Machine-learning estimates, not calculations

ML-r2SCAN+rVV10 gives AlN(10-10) with a LaSe(100) overlayer (remark: this method failed a lab check: work of separation) a work of interfacial separation of 1.2 J m⁻².
ML-r2SCAN+rVV10 gives Nb3Se4(11-20) with a Nb4N5(100) overlayer a work of interfacial separation of 1.2 J m⁻².